Estimates from a network trained on simulations (not calculations):

We ran ML-r2SCAN+rVV10 with HSE06 band edges on TiP₂S₆(100) contacted by monoclinic MoO₂(100) (remark: this method failed a lab check) and found that its ΦBn is 0.6 eV.
When a (101)-oriented AgInSiSe₄ surface in I-4, #82 is calculated with ML-r2SCAN+rVV10, the specific surface energy is 0.5 J/m^2.
We ran ML-r2SCAN+rVV10 with HSE06 band edges on CuPd(110) in contact with scheelite-type CaMoO₄(112) and found that its ΦBn is 1.0 eV.
We ran ML-DFT-r2SCAN on a (111)-oriented Nb₇Al surface in Fm-3m, #225 and found that its specific surface energy is 2.3 J/m^2.
We ran ML-r2SCAN+rVV10 on CoO(100) on a Mg₂NF(001) substrate (remark: this method failed a lab check) and found that its work of separation (WoS) is 2.1 J/m^2.
When 68.4SiO₂-14.5Na₂O-11.8B₂O₃-5.3Al₂O₃ glass (mol%) is calculated with ML-DFT-r2SCAN (remark: a learned potential made the glass), the static dielectric constant is 4.9.
We ran ML-r2SCAN+U on Ca₂CrGaAs₄O₁₂ in P2₁, #4 and found that its conduction-band effective mass is 6 m₀.
When a beryllium atom occupying a boron lattice site in RbZn₂(BO₃)Cl₂ in R32, #155 (in the growth that favours it most) is calculated with ML-r2SCAN with HSE06 band edges (remark: further charges may be stable), the midgap formation energy is 1.4 eV.
When TaW3 in Immm is calculated with ML-r2SCAN, quasi-harmonic to first order, the r2SCAN-calculated average linear thermal expansivity at room temperature is 5 ppm/°C.
We ran ML-DFT-r2SCAN on 66.7SiO₂-21.3P₂O₅-8Bi₂O₃-4La₂O₃ glass (mol%) (remark: a learned potential made the glass) and found that its static dielectric constant is 6.5.
We ran ML-DFT-r2SCAN on the a-HfO₂/InW interface (remark: a learned potential made the glass) and found that its unrelaxed interfacial separation energy per unit area is 0.6 J/m^2.
When NiSrO4 in P21 is calculated with ML-r2SCAN+U and HSE06, the static dielectric constant is 10.
When amorphous Fe76Co12B8P4 is calculated with ML-DFT-r2SCAN (remark: a learned potential made the glass; the modulus is about 15% above a fully relaxed glass's), the E-modulus is 153 GPa.
We ran ML-DFT-r2SCAN on Cu₂ZnSiTe₂Se₂ in Fmm2, #42 (at 300 K) and found that its monoisotopic lattice thermal conductivity is 6 W/(m K).
When Cr₃Cl₅F in Cmmm, #65 is calculated with ML-r2SCAN+U and HSE06, the static dielectric constant is 6.4.
When paired Al-on-Sb and Sb-on-Al antisites in Al₂NiGeSbRh in P2₁/m, #11 (charge: 0) is calculated with ML-DFT-r2SCAN, the total energy change on exchanging the positions of two nearby atoms is 0.8 eV.
We ran ML-DFT-HSE06 on Li on Zn's site in MgZn7Se8 in F-43m (remark: further charges may be stable) and found that its charge-state transition level (0/−) referenced to the VBM is 0.1 eV.
When hexagonal MoS₂(0001)/YCuS₂(001), fit 2 is calculated with ML-r2SCAN+rVV10 with HSE06 band edges, the band offset VBM(MoS₂) − VBM(YCuS₂) is 0.4 eV.
When HfYGa in P4/nmm, #129 is calculated with ML-DFT-r2SCAN, the estimated bandgap is 0.0 eV.
When U₂Cr₂FeAs₄Au₂ in Amm2, #38 is calculated with ML-DFT-r2SCAN, the intraband plasma frequency is 1.8 eV.
When Y12ZnSb3 in P1 is calculated with ML-DFT-r2SCAN, the shear modulus G is 31 GPa.
We ran ML-DFT-r2SCAN on Hf₂Mg₄ScNbPd₄ in P4/mmm, #123 and found that its intraband plasma frequency is 4.1 eV.
We ran ML-PBEsol + SOC on Mo₄CrAs₄ in I4/m, #87 and found that its electrical resistivity at 300 K is 69 micro-ohm cm.
We ran ML-r2SCAN+rVV10 on Mg₂In₂S₅ in P-3m1, #164 (at 300 K) and found that its monoisotopic lattice thermal conductivity is 6 W/(m K).
When SrAg3As2 in C2/m is calculated with ML-DFT-r2SCAN, the intraband plasma frequency is 2.3 eV.
When 64SnO₂-14.3In₂O₃-21.7SiO₂ glass (mol%) is calculated with ML-r2SCAN+rVV10 (remark: a learned potential made the glass), the density is 5.9 g/cc.
When Ba₃MgMo₂O₉ in C2, #5 is calculated with ML-r2SCAN+U, the shear modulus G is 81 GPa.
When BeTe(100) contacted by ThN(100), fit 2 is calculated with ML-r2SCAN+rVV10 with HSE06 band edges (remark: this method failed a lab check), the ΦBn is 1.0 eV.
We ran ML-DFT-r2SCAN on a neutral missing nitrogen atom in Ga₈P₇N in F-43m, #216 (N-rich) and found that its energy of formation is 2.2 eV.
We ran ML-DFT-PBEsol on Co₆Ir₂Ga₇Zn₂ in P-3m1, #164 and found that its ΔHf is -0.3 eV atom⁻¹.
We ran ML-DFT-r2SCAN on Zr₄PdSn in P4/mcc, #124 and found that its intraband plasma frequency is 2.6 eV.
We ran ML-DFT-HSE06 on an aluminum atom occupying a tin lattice site in Sn₃N₄ in Fd-3m, #227 (remark: further charges may be stable) and found that its charge-state transition level (0/−) referenced to the VBM is 0.2 eV.